# A fitted model's guesses for known or invented materials (not simulated directly)

[ML-r²SCAN] YGaCuSiNi4 in P4/mmm, #123: formation energy = -0.47 eV/atom
[ML-r2SCAN with hybrid band edges] a-Y0.6La0.4O1.5/GaN stack (remark: a learned potential made the glass; this method failed a lab check): electron barrier = 1.56 eV
[ML-r²SCAN] film of ScTi on a-SiO2 (remark: a learned potential made the glass): unrelaxed work of separation = 3.65 J/m²
[ML-RPBE] (010) Ca2Zr3NbSe6O2 surface in Pbcn, #60: adsorption energy of N by RPBE = 0.18 eV
[ML-r²SCAN] a-Mo–Zr–Al (52 at.% Mo, 43 at.% Zr and 5 at.% Al) (remark: a learned potential made the glass; the modulus is about 15% above a fully relaxed glass's): Young's modulus = 99 GPa
[ML-r²SCAN] TiZn7Cu2Ir in P21: shear modulus = 53 GPa
[ML-r²SCAN] Ti in P6_3/mmc, #194, dilute Si solute: heat of solution from its element = -1.37 eV
[ML-r2SCAN+rVV10] cubic NaF(100) deposited on tetragonal Bi2O2Se(101) (remark: this method failed a lab check): work of separation = 0.29 J/m²
[ML-r2SCAN with HSE06 band edges] PtIn2/SiGe(110) Schottky junction (remark: this method failed a lab check): electron barrier = 0.83 eV
[ML-r2SCAN+rVV10] (012) In2SiS5 surface in P-1, #2, from the bulk band edges: ionization energy = 6.74 eV
[ML-r2SCAN+rVV10] amorphous Hf68Ba32 oxide (remark: a learned potential made the glass): formation energy = -3.61 eV/atom
[ML-r²SCAN] C7H7BO3 in Cc: shear modulus = 6.3 GPa